Estimated by a model fitted to DFT

{"formula": "low quartz (SiO2)", "case": "Br at an O site paired with a Li interstitial", "xc": "ML-HSE06", "pair binding energy for a Fermi level at mid-gap [eV]": -1.05}
{"formula": "4H-SiC", "case": "Y_C-V_Si complex", "xc": "ML-predicted HSE06", "binding energy associated with Y_C(+1) + v_Si(0) → Y_C–v_Si(+1) [eV]": 5.69}
{"formula": "HfSiO4", "sg": "I41/amd", "case": "In_Hf-P_Si pair", "xc": "estimated HSE06", "charge-conserving binding energy for In_Hf(0) + P_Si(+1) → In_Hf–P_Si(+1) [eV]": 0.1}
{"formula": "BN", "sg": "F-43m", "case": "interstitial Na atom adjacent to the V_N defect", "xc": "ML-predicted HSE06", "binding energy of the pair in charge state +2 [eV]": 0.14}
{"formula": "β-Ga2O3", "case": "nearest-neighbor pair of tellurium at an oxygen site and oxygen on the gallium site", "xc": "estimated HSE06", "binding energy (positive if they attract) (O_Ga(+1) + Te_O(+2) → O_Ga–Te_O(+3)) [eV]": 2.24}
{"formula": "InGaZnO4", "sg": "P2/m", "case": "F on O's site next to Fe on Zn's site, an ordered alloy", "xc": "surrogate HSE06", "neutral-state association energy [eV]": 0.12}
{"formula": "wurtzite ZnO", "case": "Na atom occupying a Zn site paired with Sc replacing a Zn atom", "xc": "estimated HSE06", "neutral complex dissociation energy [eV]": 3.09}
{"formula": "monoclinic ZrO2", "sg": "P21/c", "case": "F_i interstitial beside zinc at a zirconium site", "xc": "ML-HSE06", "binding energy for Zn_Zr(+1) + F_i(0) → Zn_Zr–F_i(+1) [eV]": 1.17}
{"formula": "bixbyite In2O3", "sg": "Ia-3", "case": "1NN complex of an extra Fe atom between lattice sites with Be at a site normally held by In", "xc": "ML-HSE06", "binding energy for E_F pinned at the conduction band's bottom [eV]": 1.26}
{"formula": "Hf0.5Zr0.5O2 in hafnia's polar orthorhombic form, with Hf and Zr in alternate (001) planes", "case": "Ga on the Hf sublattice directly beside substitutional S on the O site", "xc": "ML-predicted HSE06", "stabilization energy of the pair in Ga_Hf(-1) + S_O(0) → Ga_Hf–S_O(-1) [eV]": 1.15}
{"formula": "zinc-blende GaAs", "sg": "F-43m", "case": "W_Ga substitutional defect in the first coordination shell of Zn at a site normally held by Ga", "xc": "ML-predicted HSE06", "defect-pair binding energy for W_Ga(+3) + Zn_Ga(-1) → W_Ga–Zn_Ga(+2) [eV]": 0.74}
{"formula": "Si-I", "case": "Li_i defect in the first coordination shell of substitutional Sb on the Si site", "xc": "ML-HSE06", "complex binding energy for total charge +2 [eV]": -0.4}
{"formula": "wurtzite GaN", "case": "In on Ga's site next to interstitial Ni", "xc": "surrogate HSE06", "neutral-state association energy [eV]": 0.11}
{"formula": "wurtzite BeO", "case": "Ga substituting for O paired with a single F interstitial at nearest-neighbour distance", "xc": "ML-estimated HSE06", "pair binding energy for a Fermi level at mid-gap [eV]": 1.28}
{"formula": "germanium", "case": "nearest-neighbour pair of Sn on the Ge sublattice and the O_Ge substitutional defect", "xc": "estimated HSE06", "Fermi-level-dependent binding energy at mid-gap [eV]": 0.65}
{"formula": "rutile SnO2", "case": "extra N atom between lattice sites immediately neighbouring Ge occupying one Sn site", "xc": "surrogate HSE06", "binding energy at E_F = mid-gap [eV]": 0.46}